Properties predicted by machine learning for possibly hypothetical materials (not simulated directly).

In0.3125Ga0.6875As0.75Sb0.25/AlSb0.625P0.375 heterojunction, (001) orientation, at the in-plane lattice constant of InAs0.625P0.375 by ML-HSE06 + SOC (remark: this method failed a lab check) → Ec(second layer) - Ec(first layer) 0.67 eV
Ga0.5In0.5P/MgS heterojunction, (001) orientation, at the in-plane lattice constant of GaAs by ML-HSE06 + SOC (remark: this method failed a lab check) → Ec(second layer) - Ec(first layer) 0.45 eV